junction between PbHfO3 and YScO3, strained to K0.5Ag0.5NbO3 (001) by an ML model of a dielectric-dependent hybrid + spin-orbit coupling (remark: this method failed a lab check) => hole barrier from the first layer into the second 0.69 eV
junction between β-Ga0.75Al1.25O3 and β-Ga1.5Al0.5O3, strained to β-Al1.5In0.5O3 (−201) by an ML model of a dielectric-dependent hybrid + spin-orbit coupling (remark: this method failed a lab check) => hole barrier from the first layer into the second -0.26 eV
junction between KNbO3 and PbSnO3, strained to LaAl0.5Y0.5O3 (001) by an ML model of a dielectric-dependent hybrid + spin-orbit coupling (remark: this method failed a lab check) => hole barrier from the first layer into the second -0.35 eV
junction between SrTiO3 and YLuO3, strained to SrZrO3 (001) by an ML model of a dielectric-dependent hybrid + spin-orbit coupling (remark: this method failed a lab check) => hole barrier from the first layer into the second 0.16 eV
junction between β-Al0.25In0.5Ga1.25O3 and β-Ga1.5In0.5O3, strained to β-Al0.75Ga1.25O3 (010) by an ML model of a dielectric-dependent hybrid + spin-orbit coupling (remark: this method failed a lab check) => hole barrier from the first layer into the second 0.11 eV
junction between PbSnO3 and AgNb0.5Ta0.5O3, strained to Ba0.5Sr0.5HfO3 (001) by an ML model of a dielectric-dependent hybrid + spin-orbit coupling (remark: this method failed a lab check) => hole barrier from the first layer into the second -0.16 eV
junction between β-Ga0.5Al1.5O3 and β-Al1.25In0.5Ga0.25O3, strained to β-In0.25Ga1.75O3 (001) by an ML model of a dielectric-dependent hybrid + spin-orbit coupling (remark: this method failed a lab check) => hole barrier from the first layer into the second -0.12 eV
BiGaO3/NaSbO3 on NaSbO3(001) by an ML model of a dielectric-dependent hybrid + spin-orbit coupling (remark: this method failed a lab check) => hole barrier from the first layer into the second 1.95 eV
junction between KTaO3 and LaScO3, strained to LaAl0.5In0.5O3 (001) by an ML model of a dielectric-dependent hybrid + spin-orbit coupling (remark: this method failed a lab check) => hole barrier from the first layer into the second -0.11 eV
junction between SrSn0.75Zr0.25O3 and LaScO3, strained to PbZrO3 (001) by an ML model of a dielectric-dependent hybrid + spin-orbit coupling (remark: this method failed a lab check) => hole barrier from the first layer into the second -0.53 eV
junction between Na0.5K0.5SbO3 and KNbO3, strained to LaScO3 (001) by an ML model of a dielectric-dependent hybrid + spin-orbit coupling (remark: this method failed a lab check) => hole barrier from the first layer into the second -0.41 eV
junction between Ca0.5Ba0.5TiO3 and KTaO3, strained to LaInO3 (001) by an ML model of a dielectric-dependent hybrid + spin-orbit coupling (remark: this method failed a lab check) => hole barrier from the first layer into the second 0.25 eV
junction between β-Ga2O3 and β-Al1.25In0.5Ga0.25O3, strained to β-Al0.75In0.25GaO3 (010) by an ML model of a dielectric-dependent hybrid + spin-orbit coupling (remark: this method failed a lab check) => hole barrier from the first layer into the second 0.14 eV
junction between SrGe0.75Zr0.25O3 and Bi0.5Y0.5ScO3, strained to Ba0.5Sr0.5TiO3 (001) by an ML model of a dielectric-dependent hybrid + spin-orbit coupling (remark: this method failed a lab check) => hole barrier from the first layer into the second -1.05 eV
β-Al1.5Ga0.5O3/β-Ga2O3 on β-Ga2O3(010) by an ML model of a dielectric-dependent hybrid + spin-orbit coupling (remark: this method failed a lab check) => hole barrier from the first layer into the second -0.12 eV
β-In0.25Ga1.75O3/β-AlIn0.25Ga0.75O3 on β-Ga2O3(−201) by an ML model of a dielectric-dependent hybrid + spin-orbit coupling (remark: this method failed a lab check) => hole barrier from the first layer into the second 0.20 eV